SrZrO3–Ba0.5Sr0.5Sn0.75Ge0.25O3 heterointerface on a (001) NaTaO3 substrate
functional: an ML model of a dielectric-dependent hybrid with spin–orbit coupling
remark: this method failed a lab check
VBM of SrZrO3 relative to Ba0.5Sr0.5Sn0.75Ge0.25O3: 0.09 eV

β-(Al0.375Ga0.625)2O3–β-AlIn0.5Ga0.5O3 heterointerface on a (010) β-Al1.25In0.25Ga0.5O3 substrate
functional: an ML model of a dielectric-dependent hybrid with spin–orbit coupling
remark: this method failed a lab check
VBM of β-Al0.75Ga1.25O3 relative to β-AlIn0.5Ga0.5O3: 0.03 eV

NaTaO3–Ba0.5Sr0.5TiO3 heterointerface on a (001) SrHf0.25Ti0.75O3 substrate
functional: an ML model of a dielectric-dependent hybrid with spin–orbit coupling
remark: this method failed a lab check
VBM of NaTaO3 relative to Ba0.5Sr0.5TiO3: -0.52 eV

BaHf0.5Sn0.5O3–BaZr0.5Sn0.5O3 heterointerface on a (001) Ba0.5Pb0.5ZrO3 substrate
functional: an ML model of a dielectric-dependent hybrid with spin–orbit coupling
remark: this method failed a lab check
VBM of BaHf0.5Sn0.5O3 relative to BaZr0.5Sn0.5O3: -0.02 eV

BiGaO3/Sr0.5Pb0.5Zr0.5Sn0.5O3 on KTaO3(001)
functional: an ML model of a dielectric-dependent hybrid with spin–orbit coupling
remark: this method failed a lab check
VBM of BiGaO3 relative to Sr0.5Pb0.5Zr0.5Sn0.5O3: 0.22 eV

Sr0.5Ca0.5TiO3–NaTaO3 heterointerface on a (001) LaScO3 substrate
functional: an ML model of a dielectric-dependent hybrid with spin–orbit coupling
remark: this method failed a lab check
VBM of Sr0.5Ca0.5TiO3 relative to NaTaO3: 0.33 eV

LaGaO3/Ba0.5Ca0.5Zr0.25Hf0.75O3 on Sr0.5Pb0.5Zr0.25Hf0.75O3(001)
functional: an ML model of a dielectric-dependent hybrid with spin–orbit coupling
remark: this method failed a lab check
VBM of LaGaO3 relative to Ba0.5Ca0.5Zr0.25Hf0.75O3: 0.55 eV

KTa0.25Sb0.75O3–KTa0.75Sb0.25O3 heterointerface on a (001) CaZr0.5Ge0.5O3 substrate
functional: an ML model of a dielectric-dependent hybrid with spin–orbit coupling
remark: this method failed a lab check
VBM of KTa0.25Sb0.75O3 relative to KTa0.75Sb0.25O3: -0.20 eV